Surrogate-model predictions

dihafnium sulfide (0001)/lanthanum monotelluride (100) interface
functional: estimated r²SCAN+rVV10
work of separation per unit area: 1.88 J m-2

NbRh3(100)/RbLuS2(10-11) interface
functional: estimated r²SCAN+rVV10
remark: this method failed a lab check: work of separation
work of separation per unit area: 1.25 J m-2

P42/mnm RuO2(110) on Amm2 BaTiO3(100)
functional: estimated r²SCAN+rVV10
remark: this method failed a lab check: work of separation
work of separation per unit area: 1.71 J m-2

yttrium scandate (110)/platinum tetrafluoride (010) interface
functional: estimated r²SCAN+rVV10
work of separation per unit area: 2.29 J m-2

Immm Nb3B4(001) on P-6m2 TaN(10-11)
functional: estimated r²SCAN+rVV10
work of separation per unit area: 3.83 J m-2

V3Sb(110)/tetrapalladium sulfide (001) interface
functional: estimated r²SCAN+rVV10
work of separation per unit area: 5.44 J m-2

TmIn3(111)/rubidium chloride (100) interface
functional: estimated r²SCAN+rVV10
remark: this method failed a lab check: work of separation
work of separation per unit area: 0.36 J m-2

calcium metaniobate (100)/lanthanum indate (110) interface
functional: estimated r²SCAN+rVV10
work of separation per unit area: 1.6 J m-2

Co2MnSi(111)/gallium arsenide (111)A interface
functional: estimated r²SCAN+rVV10
remark: this method failed a lab check: work of separation
work of separation per unit area: 2.69 J m-2

ZrMo2(100)/Ni3Sn4(001) interface
functional: estimated r²SCAN+rVV10
work of separation per unit area: 3.27 J m-2

palladium diarsenide (110)/orthorhombic strontium zirconate (001) interface
functional: estimated r²SCAN+rVV10
remark: this method failed a lab check: work of separation
work of separation per unit area: 1.14 J m-2

Fe(110) on TaSi2(0001) (C40 structure)
functional: estimated r²SCAN+rVV10
remark: this method has passed no lab check, and failed one on pairs that react
interface separation energy: 4.79 J m-2

trigonal silicon nitride (10-10)/lanthanum tantalate (001) interface
functional: estimated r²SCAN+rVV10
work of separation per unit area: 2.9 J m-2

Ti3O(0001)/CuAu(101) interface
functional: estimated r²SCAN+rVV10
work of separation per unit area: 4.08 J m-2

yttrium tantalate (001)/SrCu2O2(100) interface
functional: estimated r²SCAN+rVV10
work of separation per unit area: 1.24 J m-2

Ti(0001) on NaTaO3(120) (orthorhombic perovskite structure)
functional: estimated r²SCAN+rVV10
remark: this method failed a lab check: a work of adhesion's change between two substrates
interface separation energy: 2.27 J m-2